La3ONS2 in C2/m, (20-1) surface, from the bulk band edges
functional: ML-r2SCAN
E_vac − E_VBM: 4.89 eV

1:2 ordered perovskite Ba3CaNb2O9(0001) slab, from the bulk band edges
functional: ML-r2SCAN
E_vac − E_VBM: 3.00 eV

CaH6Sr2(01-11) slab in P-3m1, from the bulk band edges
functional: ML-HSE06
E_vac − E_VBM: 4.87 eV

AgSbSe2(10-17) slab in R-3m, from the bulk band edges
functional: ML-r2SCAN
E_vac − E_VBM: 4.43 eV

Co4Cs7F15(1 0 0) slab in P21/c, from the bulk band edges
functional: ML-HSE06
E_vac − E_VBM: 4.99 eV

MgGeAs2 in I-42d, (110) surface, from the bulk band edges
functional: ML-r2SCAN
E_vac − E_VBM: 5.15 eV

Ba4O6Pt(11-20) slab in R-3c, from the bulk band edges
functional: ML-r2SCAN
E_vac − E_VBM: 2.82 eV

LaNbO12Sr4TaY(0 0 1) slab in P1, from the bulk band edges
functional: ML-HSE06
E_vac − E_VBM: 5.32 eV

O7SnV2(1 0 1) slab in P21, from the bulk band edges
functional: ML-r2SCAN
E_vac − E_VBM: 9.31 eV

S3SiTl2(0 0 1) slab in P-1, from the bulk band edges
functional: ML-r2SCAN+rVV10
E_vac − E_VBM: 5.26 eV

Br8Ga2LiRb(10-17) slab in R-3, from the bulk band edges
functional: ML-HSE06
E_vac − E_VBM: 7.93 eV

CoSO4 in Pnma, (100) surface, from the bulk band edges
functional: ML-HSE06
E_vac − E_VBM: 9.47 eV

B4Li3NaO12Rb8(1 0 1) slab in P1, from the bulk band edges
functional: ML-HSE06
E_vac − E_VBM: 4.06 eV

La2O5Pd2(0 1 0) slab in Pbam, from the bulk band edges
functional: ML-HSE06
E_vac − E_VBM: 5.32 eV

AuN3 in I41/amd, (110) surface, from the bulk band edges
functional: ML-r2SCAN+rVV10
E_vac − E_VBM: 5.28 eV

SrFe3O4 in Cmmm, (100) surface, from the bulk band edges
functional: ML-r2SCAN
E_vac − E_VBM: 3.25 eV

CuSrO2 in I-42d, (102) surface, from the bulk band edges
functional: ML-r2SCAN
E_vac − E_VBM: 3.84 eV

B2S6Sr3(12-32) slab in R-3c, from the bulk band edges
functional: ML-r2SCAN+rVV10
E_vac − E_VBM: 5.50 eV

Ge4Se9(1 0 0) slab in Pca21, from the bulk band edges
functional: ML-HSE06
E_vac − E_VBM: 6.22 eV

Al2Ba2CdO6(0 0 1) slab in C2/m, from the bulk band edges
functional: ML-r2SCAN
E_vac − E_VBM: 4.27 eV

C40H24N6O8Zn2(1 0 3) slab in P-1, from the bulk band edges
functional: ML-HSE06
E_vac − E_VBM: 6.70 eV

B4NpO16Ta3(0 3 1) slab in C222, from the bulk band edges
functional: ML-r2SCAN
E_vac − E_VBM: 7.17 eV

Mg3NiO4(1 5 1) slab in Cmmm, from the bulk band edges
functional: ML-r2SCAN+U
E_vac − E_VBM: 5.15 eV

Be2Se3Zn(1 0 0) slab in Cmc21, from the bulk band edges
functional: ML-HSE06
E_vac − E_VBM: 6.47 eV